Machine-learning estimates, not calculations

estimated HSE06 gives a pair made of Fe in an interstitial position and K in an interstitial position in rutile germanium(IV) oxide in P4$_{2}$/mnm a binding energy E$_{b}$ for Fermi level at the conduction band minimum (energy cost of separating the pair) of 0.26 eV. ML-HSE06 predicts that a pair made of an Al atom occupying a Zr lattice site and a Re atom occupying a Zr lattice site in m-zirconium(IV) oxide has a binding energy E$_{b}$ for neutral defects (energy cost of separating the pair) of 3.12 eV. estimated HSE06 gives a pair made of a Te atom occupying a C lattice site and H in an interstitial position in β-carborundum a binding energy E$_{b}$ for neutral defects (energy cost of separating the pair) of 2.43 eV. ML-predicted HSE06 gives C on Ga's site next to Y on Ga's site in wurtzite GaN in P63mc a binding energy E$_{b}$ for Fermi level at the conduction band minimum (energy cost of separating the pair) of 0.75 eV. ML-HSE06 predicts that a pair made of a P atom occupying a Hf lattice site and Co in an interstitial position in hafnium zirconate in Pc (ordered alloy structure) has a binding energy E$_{b}$ for P$_{\mathrm{Hf}}$ (q = +1) + Co$_{\mathrm{i}}$ (q = +4) ⇌ (P$_{\mathrm{Hf}}$–Co$_{\mathrm{i}}$) (q = +5) (energy cost of separating the pair) of 0.51 eV. ML-HSE06 predicts that a pair made of a Nb atom occupying a Si lattice site and Li in an interstitial position in β-trisilicon tetranitride has a binding energy E$_{b}$ for Nb$_{\mathrm{Si}}$ (q = +1) + Li$_{\mathrm{i}}$ (q = +1) ⇌ (Nb$_{\mathrm{Si}}$–Li$_{\mathrm{i}}$) (q = +2) (energy cost of separating the pair) of -0.36 eV. ML-predicted HSE06 predicts that a pair made of a F atom occupying an O lattice site and K in an interstitial position in alpha-quartz silicon(IV) oxide has a binding energy E$_{b}$ for F$_{\mathrm{O}}$ (q = +1) + K$_{\mathrm{i}}$ (q = +1) ⇌ (F$_{\mathrm{O}}$–K$_{\mathrm{i}}$) (q = +2) (energy cost of separating the pair) of -0.86 eV. ML-predicted HSE06 predicts that La on In's site next to N on P's site in zinc-blende InP in F-43m has a binding energy E$_{b}$ for Fermi level at the valence band maximum (energy cost of separating the pair) of 0.47 eV.